ML estimates for possibly hypothetical materials.

## Pt4Ru6Zn3Zr16 (R-3m, rhombohedral)
ML-DFT-r2SCAN results
plasma frequency ω_p: 2.31 eV

## ZnNi2Tb2 (Immm, orthorhombic)
ML-DFT-r2SCAN results
plasma frequency ω_p: 3.97 eV

## ScTiCo2Si4Ru2 (I4/m)
ML-DFT-r2SCAN results
plasma frequency ω_p: 2.78 eV

## MgCoSi2 (Cmmm)
ML-DFT-r2SCAN results
plasma frequency ω_p: 4.69 eV

## U5Al5Ag6Pd4 (Pmma)
ML-DFT-r2SCAN results
plasma frequency ω_p: 1.86 eV

## Y4CuTe3 (Cmmm)
ML-DFT-r2SCAN results
plasma frequency ω_p: 2.44 eV

## Y2Ni3Zn5 (P-4m2)
ML-DFT-r2SCAN results
plasma frequency ω_p: 4.58 eV

## La2Ge4GaSb3 (P4mm, tetragonal)
ML-DFT-r2SCAN results
plasma frequency ω_p: 4.81 eV

## Pt4CuZn3 (I4/mmm)
ML-DFT-r2SCAN results
plasma frequency ω_p: 6.57 eV

## MgHfRh2 (Fm-3m)
ML-DFT-r2SCAN results
plasma frequency ω_p: 2.96 eV

## Hf6CuAs2 (P-62m)
ML-r²SCAN+rVV10 results
plasma frequency ω_p: 3.37 eV

## YAuSb (P-62m)
an ML model of the bands' velocities (r²SCAN, with PBEsol's spin-orbit correction) results
ħω_p (r²SCAN): 2.04 eV